- LaPt3P (space group P4/nmm): ML-DFT-r2SCAN highest plasma frequency ωp in any direction 3.82 eV
- HfTi2ZnAs (space group P4/mmm): ML-DFT-r2SCAN highest plasma frequency ωp in any direction 3.05 eV
- W2Pt9Ge (space group P4/mmm): ML-DFT-r2SCAN highest plasma frequency ωp in any direction 3.28 eV
- NdZnSnGe5W (space group Cm): ML-DFT-r2SCAN highest plasma frequency ωp in any direction 3.75 eV
- Ca3Ga (space group Pnma): ML-DFT-r2SCAN highest plasma frequency ωp in any direction 1.56 eV
- Mn3Co2Ge3 (space group P63/mcm): ML-DFT-r2SCAN highest plasma frequency ωp in any direction 3.20 eV
- Y4MgAg (space group P4/mcc): ML-DFT-r2SCAN highest plasma frequency ωp in any direction 2.30 eV
- Sr2Ir3Sn4Ge (space group P-4m2): ML-DFT-r2SCAN highest plasma frequency ωp in any direction 4.59 eV
- Au2TaBi (space group P4mm): ML-DFT-r2SCAN highest plasma frequency ωp in any direction 5.75 eV
- Mg8MnZn2 (space group C2/m): ML-DFT-r2SCAN highest plasma frequency ωp in any direction 5.11 eV
- PdAlSn (space group Amm2): ML-DFT-r2SCAN highest plasma frequency ωp in any direction 6.62 eV
- Ce2IrCuSn4 (space group Amm2): ML-DFT-r2SCAN highest plasma frequency ωp in any direction 2.83 eV
- La8Ir5Zr (space group I-4): ML-DFT-r2SCAN highest plasma frequency ωp in any direction 2.02 eV
- CaPd3LiAl (space group P2/m): ML-DFT-r2SCAN highest plasma frequency ωp in any direction 6.03 eV
- Sr2PtCu (space group Amm2): ML-DFT-r2SCAN highest plasma frequency ωp in any direction 4.72 eV
- Mg5AgPt6 (space group Immm): ML-DFT-r2SCAN highest plasma frequency ωp in any direction 6.96 eV